Formula, Method, Remark, Result
InGaP (In fraction 0.75)/Zn0.875Cd0.125S0.625Te0.375 heterojunction grown on InSb(001), ML-HSE06 with spin–orbit coupling, this method failed a lab check, conduction band offset ΔE_c (positive if lower in In0.75Ga0.25P) 0.34 eV
SiSn (Sn fraction 0.03125)/In0.0625Al0.0625Ga0.875As heterojunction grown on GaSb(001), ML-HSE06 with spin–orbit coupling, this method failed a lab check, conduction band offset ΔE_c (positive if lower in Si0.96875Sn0.03125) 0.30 eV
Hg0.5625Zn0.3125Cd0.125S0.125Se0.875/GaP heterojunction grown on InP(110), ML-HSE06 with spin–orbit coupling, this method failed a lab check, conduction band offset ΔE_c (positive if lower in Hg0.5625Zn0.3125Cd0.125S0.125Se0.875) 0.68 eV
In0.9375Al0.0625P/GaAs0.875Sb0.125 on GaAs(110), ML-HSE06 with spin–orbit coupling, this method failed a lab check, conduction band offset ΔE_c (positive if lower in In0.9375Al0.0625P) 0.04 eV
In0.6875Al0.125Ga0.1875As0.1875P0.8125/Zn0.375Cd0.0625Mg0.5625S0.4375Se0.5625 heterojunction grown on InP(001), ML-HSE06 with spin–orbit coupling, this method failed a lab check, conduction band offset ΔE_c (positive if lower in In0.6875Al0.125Ga0.1875As0.1875P0.8125) 0.42 eV
Hg0.4375Cd0.5625S0.8125Te0.1875/GaPSb (Sb fraction 0.875) heterojunction grown on InP(001), ML-HSE06 with spin–orbit coupling, this method failed a lab check, conduction band offset ΔE_c (positive if lower in Hg0.4375Cd0.5625S0.8125Te0.1875) 1.08 eV
GaAsP (P fraction 0.75)/GaAsP (P fraction 0.5625) heterojunction grown on GaP(001), ML-HSE06 with spin–orbit coupling, this method failed a lab check, conduction band offset ΔE_c (positive if lower in GaAs0.25P0.75) -0.01 eV
Cd0.875Mg0.125S0.75Te0.25/In0.75Ga0.25As on InP(001), ML-HSE06 with spin–orbit coupling, this method failed a lab check, conduction band offset ΔE_c (positive if lower in Cd0.875Mg0.125S0.75Te0.25) -0.35 eV
CdSe/Cd0.4375Mg0.5625Se0.75Te0.25 heterojunction grown on In0.3125Al0.6875As(110), ML-HSE06 with spin–orbit coupling, this method failed a lab check, conduction band offset ΔE_c (positive if lower in CdSe) 0.71 eV
In0.4375Ga0.5625Sb/Al0.4375Ga0.5625Sb on In0.375Ga0.625Sb(001), ML-HSE06 with spin–orbit coupling, this method failed a lab check, conduction band offset ΔE_c (positive if lower in In0.4375Ga0.5625Sb) 0.45 eV
SiGe (Ge fraction 0.5625)/GaPSb (Sb fraction 0.5) heterojunction grown on GaAs(110), ML-HSE06 with spin–orbit coupling, this method failed a lab check, conduction band offset ΔE_c (positive if lower in Si0.4375Ge0.5625) 0.22 eV
CdS0.625Te0.375/In0.3125Ga0.6875As0.1875Sb0.8125 on InAs(110), ML-HSE06 with spin–orbit coupling, this method failed a lab check, conduction band offset ΔE_c (positive if lower in CdS0.625Te0.375) 0.21 eV
GaP/Al0.375Ga0.625P on GaAs(001), ML-HSE06 with spin–orbit coupling, this method failed a lab check, conduction band offset ΔE_c (positive if lower in GaP) -0.08 eV
In0.5625Al0.0625Ga0.375As/AlGaAs (Al fraction 0.6875) heterojunction grown on In0.125Ga0.875As(001), ML-HSE06 with spin–orbit coupling, this method failed a lab check, conduction band offset ΔE_c (positive if lower in In0.5625Al0.0625Ga0.375As) 0.69 eV
MgS/GaAsSb (Sb fraction 0.25) heterojunction grown on In0.9125Al0.0875As(001), ML-HSE06 with spin–orbit coupling, this method failed a lab check, conduction band offset ΔE_c (positive if lower in MgS) -0.92 eV
In0.0625Al0.9375As0.3125P0.6875/InAlAs (In fraction 0.3125) heterojunction grown on GaAs0.375P0.625(001), ML-HSE06 with spin–orbit coupling, this method failed a lab check, conduction band offset ΔE_c (positive if lower in In0.0625Al0.9375As0.3125P0.6875) 0.11 eV
InGaAs (In fraction 0.1875)/InGaAs (In fraction 0.4375) heterojunction grown on InP(001), ML-HSE06 with spin–orbit coupling, this method failed a lab check, conduction band offset ΔE_c (positive if lower in In0.1875Ga0.8125As) -0.07 eV
GaSb/InAsP (P fraction 0.1875) heterojunction grown on In0.4375Ga0.5625As(001), ML-HSE06 with spin–orbit coupling, this method failed a lab check, conduction band offset ΔE_c (positive if lower in GaSb) -0.91 eV
InP/In0.0625Al0.25Ga0.6875As0.4375Sb0.5625 heterojunction grown on InP(110), ML-HSE06 with spin–orbit coupling, this method failed a lab check, conduction band offset ΔE_c (positive if lower in InP) 0.43 eV
ZnCdSe (Zn fraction 0.375)/InGaAs (In fraction 0.875) heterojunction grown on In0.625Al0.375As(110), ML-HSE06 with spin–orbit coupling, this method failed a lab check, conduction band offset ΔE_c (positive if lower in Zn0.375Cd0.625Se) -0.29 eV
Al0.6875Ga0.3125P0.625Sb0.375/In0.4375Al0.125Ga0.4375P on GaAs(001), ML-HSE06 with spin–orbit coupling, this method failed a lab check, conduction band offset ΔE_c (positive if lower in Al0.6875Ga0.3125P0.625Sb0.375) 0.14 eV
AlGaN (Al fraction 0.25)/InAlN (In fraction 0.0625) heterojunction grown on GaN(0001), ML-HSE06 with spin–orbit coupling, this method failed a lab check, conduction band offset ΔE_c (positive if lower in Al0.25Ga0.75N) 0.70 eV
In0.5625Al0.1875Ga0.25As/In0.3125Al0.6875As0.9375Sb0.0625 heterojunction grown on Si0.75Ge0.25(001), ML-HSE06 with spin–orbit coupling, this method failed a lab check, conduction band offset ΔE_c (positive if lower in In0.5625Al0.1875Ga0.25As) 0.28 eV
SiGe (Ge fraction 0.75)/SiGe (Ge fraction 0.34375) heterojunction grown on Si0.59375Ge0.40625(110), ML-HSE06 with spin–orbit coupling, this method failed a lab check, conduction band offset ΔE_c (positive if lower in Si0.25Ge0.75) -0.15 eV